Estimated by a model fitted to DFT

| Formula | Method | Remark | Result |
|---|---|---|---|
| NaHF2(01-12) (R-3m)/FeP2(001) (Pnnm) | ML-r2SCAN+rVV10 | - | work of interfacial separation 0.72 J m-2 |
| TbZn(100) (Pm-3m)/ZnO2H2(001) (P212121) | ML-r2SCAN+rVV10 | this method failed a lab check: work of separation | work of interfacial separation 2.67 J m-2 |
| RbSmO2(0001) (R-3m)/CaCrO4(110) (I41/amd) | ML-r2SCAN+rVV10 | - | work of interfacial separation 0.44 J m-2 |
| FeNi(100) (P4/mmm)/RbLuS2(10-14) (R-3m) | ML-r2SCAN+rVV10 | this method failed a lab check: work of separation | work of interfacial separation 1.21 J m-2 |
| Co2MnSi(111) (Fm-3m)/Ti5Se4(110) (I4/m) | ML-r2SCAN+rVV10 | - | work of interfacial separation 2.3 J m-2 |
| Cr2AlC(0001) (P63/mmc)/YSi(001) (Cmcm) | ML-r2SCAN+rVV10 | - | work of interfacial separation 3.16 J m-2 |
| ZnSnP2(110) (I-42d)/NaCl(100) (Fm-3m) | ML-r2SCAN+rVV10 | - | work of interfacial separation 0.33 J m-2 |
| Fm-3m Rh(111) on P21/m Bi2In4S9(001) | ML-r2SCAN+rVV10 | this method failed a lab check: work of separation | work of interfacial separation 2.05 J m-2 |
| TiN(100) (Fm-3m)/YMg(110) (Pm-3m) | ML-r2SCAN+rVV10 | - | work of interfacial separation 1.85 J m-2 |
| FeAl3Si2(110) (Pbcn)/Na3P(0001) (P63/mmc) | ML-r2SCAN+rVV10 | this method failed a lab check: work of separation | work of interfacial separation 1.09 J m-2 |
| Ru(0001) (P63/mmc)/AgAlTe2(101) (I-42d) | ML-r2SCAN+rVV10 | this method failed a lab check: work of separation | work of interfacial separation 1.94 J m-2 |
| Nb5Te4(100) (I4/m)/Ca4Bi2O(001) (I4/mmm) | ML-r2SCAN+rVV10 | this method failed a lab check: work of separation | work of interfacial separation 0.24 J m-2 |
| La(111) on ZnO(11−20) (wurtzite structure) | ML-r2SCAN+rVV10 | this method failed a lab check: a work of adhesion's change between two substrates | work of separation (WoS) 2.28 J m-2 |
| Cu(111) on Li2O(111) (antifluorite structure) | ML-r2SCAN+rVV10 | this method failed a lab check: a work of adhesion's change between two substrates | work of separation (WoS) 0.63 J m-2 |
| TaO2(100) (P42/mnm)/CaCl2(110) (Pnnm) | ML-r2SCAN+rVV10 | this method failed a lab check: work of separation | work of interfacial separation 0.79 J m-2 |
| Pm-3m ThTe(110) on F-43m ZnS(110) | ML-r2SCAN+rVV10 | this method failed a lab check: work of separation | work of interfacial separation 1.38 J m-2 |
| R-3m Sb(0001) on R-3m Sb2Te2Se(0001) | ML-r2SCAN+rVV10 | this method failed a lab check: work of separation | work of interfacial separation 0.38 J m-2 |
| I4/mmm TaNi2(001) on P4/nmm CaHBr(001) | ML-r2SCAN+rVV10 | this method failed a lab check: work of separation | work of interfacial separation 0.36 J m-2 |
| Hf5Si3(10-10) (P63/mcm)/TbZn(100) (Pm-3m) | ML-r2SCAN+rVV10 | - | work of interfacial separation 3.13 J m-2 |
| Ta2C(0001) (P-3m1)/CrI3(0001) (R-3) | ML-r2SCAN+rVV10 | this method failed a lab check: work of separation | work of interfacial separation 1.36 J m-2 |
| P4/nmm HfSiS(001) on Fm-3m NbC(100) | ML-r2SCAN+rVV10 | - | work of interfacial separation 0.7 J m-2 |
| P4/mbm V3B2(201) on Fm-3m RbH(110) | ML-r2SCAN+rVV10 | this method failed a lab check: work of separation | work of interfacial separation 1.38 J m-2 |
| Re(0001) (P63/mmc)/SnO2(100) (P42/mnm) | ML-r2SCAN+rVV10 | this method failed a lab check: work of separation | work of interfacial separation 2.88 J m-2 |
| Cmcm ZrSi2(010) on Fm-3m Cs2PbCl6(100) | ML-r2SCAN+rVV10 | this method failed a lab check: work of separation | work of interfacial separation 0.63 J m-2 |